Estimates from a network trained on simulations for materials that may not exist (not simulated directly)

We ran ML-r2SCAN+rVV10 with HSE06 band edges on Pbam Ca2SnO4(101) on P42/nmc HfO2(100) and found that its valence band offset (Ca$_2$SnO$_4$ relative to HfO$_2$) is -0.06 eV.

We ran ML-r2SCAN+rVV10 with HSE06 band edges on Pm-3m SrTiO3(100) on I-42d CuGaS2(101) and found that its valence band offset (SrTiO$_3$ relative to CuGaS$_2$) is -1.69 eV.

We ran ML-r2SCAN+rVV10 with HSE06 band edges on P42/nmc Zn3P2(001) on Pm-3m BaZrO3(110) and found that its valence band offset (Zn$_3$P$_2$ relative to BaZrO$_3$) is 3.74 eV.

We ran ML-r2SCAN+rVV10 with HSE06 band edges on P212121 GeF2(011) on P-3m1 CaMg2Sb2(0001) and found that its valence band offset (GeF$_2$ relative to CaMg$_2$Sb$_2$) is -3.19 eV.

When RbErS$_2$(10-14) (R-3m) on Si$_2$CN$_4$(100) (Aea2) is calculated with ML-r2SCAN+rVV10 with HSE06 band edges (remark: 4f levels left out), the valence band offset (RbErS$_2$ relative to Si$_2$CN$_4$) is 0.97 eV.

We ran ML-r2SCAN+rVV10 with HSE06 band edges on ZrS$_2$(0001) (P-3m1) on ZnSe(110) (F-43m) and found that its valence band offset (ZrS$_2$ relative to ZnSe) is -0.78 eV.

When La$_2$O$_3$(0001) (P-3m1) on MgH$_2$(110) (P4$_2$/mnm) is calculated with ML-r2SCAN+rVV10 with HSE06 band edges, the valence band offset (La$_2$O$_3$ relative to MgH$_2$) is -0.33 eV.

When Fm-3m Ba2MgWO6(110) on F-43m ZnTe(110) is calculated with ML-r2SCAN+rVV10 with HSE06 band edges, the valence band offset (Ba$_2$MgWO$_6$ relative to ZnTe) is -2.73 eV.

When SrSe(100) (Fm-3m) on CuAlTe$_2$(110) (I-42d) is calculated with ML-r2SCAN+rVV10 with HSE06 band edges, the valence band offset (SrSe relative to CuAlTe$_2$) is -1.08 eV.

When SrMoO$_4$(001) (I4$_1$/a) on KSmS$_2$(0001) (R-3m) is calculated with ML-r2SCAN+rVV10 with HSE06 band edges (remark: 4f levels left out), the valence band offset (SrMoO$_4$ relative to KSmS$_2$) is -4.56 eV.

We ran ML-r2SCAN+rVV10 with HSE06 band edges on BaSe(100) (Fm-3m) on ScNiSb(110) (F-43m) and found that its valence band offset (BaSe relative to ScNiSb) is -2.40 eV.

We ran ML-r2SCAN+rVV10 with HSE06 band edges on P63mc CdSe(10-10) on I41/a BaMoO4(101) and found that its valence band offset (CdSe relative to BaMoO$_4$) is 2.25 eV.

When Rb$_2$O(100) (Fm-3m) on MoTe$_2$(0001) (P6$_3$/mmc) is calculated with ML-r2SCAN+rVV10 with HSE06 band edges, the valence band offset (Rb$_2$O relative to MoTe$_2$) is 0.25 eV.

When Na$_2$O(111) (Fm-3m) on AlGaN$_2$(100) (Pmc2$_1$) [wurtzite (11-20)], lattice match 2 is calculated with ML-r2SCAN+rVV10 with HSE06 band edges, the valence band offset (Na$_2$O relative to AlGaN$_2$) is -0.19 eV.

When BaCl$_2$(100) (Pnma) on MgF$_2$(100) (P4$_2$/mnm) is calculated with ML-r2SCAN+rVV10 with HSE06 band edges, the valence band offset (BaCl$_2$ relative to MgF$_2$) is 2.92 eV.

When Fd-3m La2Zr2O7(110) on P-43m Cu3NbS4(110) is calculated with ML-r2SCAN+rVV10 with HSE06 band edges, the valence band offset (La$_2$Zr$_2$O$_7$ relative to Cu$_3$NbS$_4$) is -1.88 eV.

We ran ML-r2SCAN+rVV10 with HSE06 band edges on NdPO$_4$(001) (P2$_1$/c) on GeAsSe(001) (Pnna) (remark: 4f levels left out) and found that its valence band offset (NdPO$_4$ relative to GeAsSe) is -2.11 eV.

We ran ML-r2SCAN+rVV10 with HSE06 band edges on TbVO$_4$(110) (I4$_1$/amd) on CuInSe$_2$(103) (I-42d), lattice match 2 (remark: 4f levels left out) and found that its valence band offset (TbVO$_4$ relative to CuInSe$_2$) is -3.48 eV.

When P63/mmc K3Sb(0001) on Fm-3m KBr(110), fit 2 is calculated with ML-r2SCAN+rVV10 with HSE06 band edges, the valence band offset (K$_3$Sb relative to KBr) is 4.04 eV.

When CaCO$_3$(10-14) (R-3c) on BiAlO$_3$(11-20) (R3c) is calculated with ML-r2SCAN+rVV10 with HSE06 band edges, the valence band offset (CaCO$_3$ relative to BiAlO$_3$) is -0.57 eV.

We ran ML-r2SCAN+rVV10 with HSE06 band edges on Pca21 ZrO2(110) on I4/mmm Ba4Sb2O(001), fit 2 and found that its valence band offset (ZrO$_2$ relative to Ba$_4$Sb$_2$O) is -4.01 eV.

When La$_2$TiO$_5$(100) (Pnma) on BaSnO$_3$(100) (Pm-3m), lattice match 2 is calculated with ML-r2SCAN+rVV10 with HSE06 band edges, the valence band offset (La$_2$TiO$_5$ relative to BaSnO$_3$) is 0.23 eV.

When NaRhO$_2$(10-14) (R-3m) on PbTiO$_3$(100) (P4mm) is calculated with ML-r2SCAN+rVV10 with HSE06 band edges, the valence band offset (NaRhO$_2$ relative to PbTiO$_3$) is 0.65 eV.

When Ag$_2$SO$_4$(001) (Fddd) on LaOS(201) (Cmce) is calculated with ML-r2SCAN+rVV10 with HSE06 band edges, the valence band offset (Ag$_2$SO$_4$ relative to LaOS) is -1.85 eV.